These calculated values have been blurred a little, so none is exact

crystal	symmetry	system	functional	remark	result
Al2O3	C2/m	Fe migration by the interstitial mechanism, θ-phase, charge +3, unpaired electrons: 5	approximate HSE06	-	kinetic barrier to long-range diffusion (along [0 1 0]) 0.1 eV
C	Fd-3m	Al migration by the interstitial mechanism, diamond-cubic, charge +3	approximate r2SCAN	-	energy barrier for diffusion (excluding formation) (in all three dimensions) 2.25 eV
InP	-	S_P with a neighbouring V_P with charge 0, zinc-blende	approximate HSE06	-	energy barrier for diffusion (excluding formation) (in all three dimensions) 2.47 eV
rhombohedral YOF	-	Ar interstitial, q = 0	approximate r2SCAN	-	activation energy for migration (within the (0 0 1) plane) 1.27 eV
ZnO	P63mc	C on interstitial sites with charge +2, wurtzite	approximate r2SCAN	-	activation energy for migration (within the (0 0 1) plane) 0.96 eV
BN	-	Cr interstitial with charge +1, hexagonal, unpaired electrons: 5	approximate r2SCAN	-	energy barrier for diffusion (excluding formation) (within the (0 0 1) plane) 0.02 eV
Ti	P63/mmc	H interstitial, hcp	approximate r2SCAN	-	diffusion barrier (in all three dimensions) 0.71 eV
HfO2	Pca21	Nb migration by the vacancy mechanism, polar orthorhombic, on Hf's site, paired with a vacancy of Hf, charge -3	approximate r2SCAN	The r2SCAN search in the smaller supercell gave a path whose top lies 0.3 eV above this path's highest saddle in that same cell	migration barrier (along [0 0 1]) 2.96 eV
SiGe	-	diffusing Sn interstitials carrying total charge 0, ordered zinc-blende	approximate HSE06	-	long-range migration barrier (in all three dimensions) 1.26 eV
orthorhombic YF3	-	-2 state of diffusing C interstitials, unpaired electrons: 2	approximate HSE06	-	long-range migration barrier (along [0 0 1]) 0.87 eV
SiC	F-43m	interstitial Cl diffusion, 3C, charge +1	approximate HSE06	-	migration barrier (in all three dimensions) 1.94 eV
ZrO2	P21/c	Mg migration by the vacancy mechanism, monoclinic, on Zr's site, paired with a vacancy of Zr, charge -6	approximate r2SCAN	The guest and the vacancy have formal charges of one sign, so they may repel, and be kept together only by the definition	activation energy for migration (along [0 0 1]) 1.91 eV
GaP	F-43m	Ru migration by the interstitial mechanism, zinc-blende, charge +2	approximate r2SCAN	At the highest saddle the closed shell isn't the lowest electronic state; If the spin changes on the way, to 2 unpaired electrons, the barrier in r2SCAN in the smaller cell could be as low as 1.57 eV	migration enthalpy (in all three dimensions) 1.74 eV
rhombohedral LiTaO3	-	interstitial Co atom carrying total charge +1, unpaired electrons: 2	approximate r2SCAN	-	long-range migration barrier (within the (0 0 1) plane) 1.18 eV
WC-type TaN	-	vacancy-mediated Cr_Ta (V_Ta partner)	approximate r2SCAN	-	migration energy (within the (0 0 1) plane) 3.27 eV
Sc2O3	Ia-3	Zr_Sc with a neighbouring V_Sc in charge state -2, bixbyite	approximate r2SCAN	-	migration enthalpy (in all three dimensions) 2.73 eV